# Approximate values from a learned model (not first-principles results)

1. Li2IrGe in F-43m, (110) face: ML-DFT-r2SCAN WF 3.79 eV
2. amorphous Ge33As6Te61: ML-r2SCAN+rVV10 (remark: a learned potential made the glass) elastic modulus (E) 22.7 GPa
3. LiCoNb4O8 in R-3m, neutral vacant O site, oxygen-rich environment: ML-DFT-r2SCAN energy of formation 5.16 eV
4. amorphous 86SiO2-7.5Al2O3-6.5SrO (mol%): ML-DFT-HSE06 (remark: a learned potential made the glass) estimated band gap (tail states included) 5.83 eV
5. Ag4P2N2Cl2O11 in P212121: ML-DFT-HSE06 estimated band gap Eg 3.42 eV
6. Rb2HgSe2 in Ibam: ML-DFT-r2SCAN valence-band hole effective mass 2.50 mₑ
7. SrPb2O6 in P-31m: ML-DFT-r2SCAN (remark: without LO-TO splitting) ω_max(Γ) 589 1/cm
8. CoSc6Ni in C2/m: ML-DFT-r2SCAN intraband plasma frequency 1.92 eV